At the ML-r2SCAN+rVV10 level, amorphous Ga0.66Pb0.18Ti0.16Ox (remark: a learned potential made the glass) shows a mass density ρm of 5.6 g cm⁻³.
According to ML-r2SCAN+rVV10, amorphous Ga0.72Zn0.2Te0.08Ox (remark: a learned potential made the glass) has a mass density ρm of 5.3 g cm⁻³.
At the ML-r2SCAN+rVV10 level, amorphous Hf0.82Ca0.13Si0.05Ox (remark: a learned potential made the glass) shows a mass density ρm of 8.4 g cm⁻³.
According to ML-r2SCAN+rVV10, amorphous Te0.4In0.33Ge0.27 (remark: a learned potential made the glass) has a mass density ρm of 5.9 g cm⁻³.
According to ML-r2SCAN+rVV10, amorphous Te0.58Ge0.22Ga0.2 (remark: a learned potential made the glass) has a mass density ρm of 5.4 g cm⁻³.
According to ML-r2SCAN+rVV10, amorphous Si66La29Ni5 oxynitride with 67% N (remark: a learned potential made the glass) has a mass density ρm of 4.3 g cm⁻³.
At the ML-r2SCAN+rVV10 level, amorphous Ta0.84Li0.16Ox (remark: a learned potential made the glass) shows a mass density ρm of 7.2 g cm⁻³.
According to ML-r2SCAN+rVV10, amorphous silicon magnesium oxynitride (Si0.73Mg0.27O0.777N0.636) (remark: a learned potential made the glass) has a mass density ρm of 2.8 g cm⁻³.
According to ML-r2SCAN+rVV10, amorphous Hf50Fe35La15 oxide (remark: a learned potential made the glass) has a mass density ρm of 7.7 g cm⁻³.
At the ML-r2SCAN+rVV10 level, amorphous S0.91Sb0.06Se0.03 (remark: a learned potential made the glass) shows a mass density ρm of 2.3 g cm⁻³.
At the ML-r2SCAN+rVV10 level, amorphous Se0.8Te0.11Al0.09 (remark: a learned potential made the glass) shows a mass density ρm of 4.3 g cm⁻³.
At the ML-r2SCAN+rVV10 level, amorphous Si0.49Ge0.27Sn0.18As0.06 (remark: a learned potential made the glass) shows a mass density ρm of 4.7 g cm⁻³.
At the ML-r2SCAN+rVV10 level, amorphous Ta0.51Si0.44Ti0.05Ox (remark: a learned potential made the glass) shows a mass density ρm of 5.1 g cm⁻³.
At the ML-r2SCAN+rVV10 level, amorphous As0.62Sn0.2Al0.18 (remark: a learned potential made the glass) shows a mass density ρm of 5.1 g cm⁻³.
At the ML-r2SCAN+rVV10 level, amorphous Sb0.35Se0.34Ta0.31 (remark: a learned potential made the glass) shows a mass density ρm of 8.1 g cm⁻³.
According to ML-r2SCAN+rVV10, amorphous Sb77In15W8 oxide (remark: a learned potential made the glass) has a mass density ρm of 6.0 g cm⁻³.
At the ML-r2SCAN+rVV10 level, amorphous Si93W7 oxide (remark: a learned potential made the glass) shows a mass density ρm of 2.6 g cm⁻³.
At the ML-r2SCAN+rVV10 level, amorphous Y73Ta15Sc12 oxide (remark: a learned potential made the glass) shows a mass density ρm of 5.6 g cm⁻³.
At the ML-DFT-r2SCAN level, amorphous Fe26B56Mo18 (remark: a learned potential made the glass) shows a mass density ρm of 7.1 g cm⁻³.
At the ML-r2SCAN+rVV10 level, amorphous B0.47Si0.38Ta0.15Ox (remark: a learned potential made the glass) shows a mass density ρm of 3.0 g cm⁻³.
According to ML-r2SCAN+rVV10, amorphous Sn0.73Si0.17Mg0.1Ox (remark: a learned potential made the glass) has a mass density ρm of 5.6 g cm⁻³.
At the ML-r2SCAN+rVV10 level, amorphous Sb10Te13Ga7P70 (remark: a learned potential made the glass) shows a mass density ρm of 3.8 g cm⁻³.
At the ML-r2SCAN+rVV10 level, amorphous Sn81W11Zn8 oxide (remark: a learned potential made the glass) shows a mass density ρm of 6.6 g cm⁻³.
According to ML-DFT-r2SCAN, Co0.75B0.17Ni0.08 glass (remark: a learned potential made the glass) has a mass density ρm of 8.5 g cm⁻³.
At the ML-DFT-r2SCAN level, Fe0.43Co0.3Ta0.16Nb0.11 glass (remark: a learned potential made the glass) shows a mass density ρm of 10.2 g cm⁻³.
At the ML-r2SCAN+rVV10 level, amorphous Se0.79As0.12Ge0.09 (remark: a learned potential made the glass) shows a mass density ρm of 4.2 g cm⁻³.
At the ML-DFT-r2SCAN level, Fe0.67Co0.21Zr0.12 glass (remark: a learned potential made the glass) shows a mass density ρm of 7.7 g cm⁻³.
At the ML-r2SCAN+rVV10 level, amorphous Te0.39Ge0.34Ga0.27 (remark: a learned potential made the glass) shows a mass density ρm of 5.4 g cm⁻³.
At the ML-r2SCAN+rVV10 level, amorphous Ge0.75Se0.11As0.07W0.07 (remark: a learned potential made the glass) shows a mass density ρm of 5.6 g cm⁻³.
According to ML-r2SCAN+rVV10, amorphous Co40Zr36Nb24 oxide (remark: a learned potential made the glass) has a mass density ρm of 5.3 g cm⁻³.
According to ML-DFT-r2SCAN, amorphous Ni52Ti27N21 (remark: a learned potential made the glass) has a mass density ρm of 6.9 g cm⁻³.
At the ML-r2SCAN+rVV10 level, amorphous Se0.61As0.27Ge0.06In0.06 (remark: a learned potential made the glass) shows a mass density ρm of 4.5 g cm⁻³.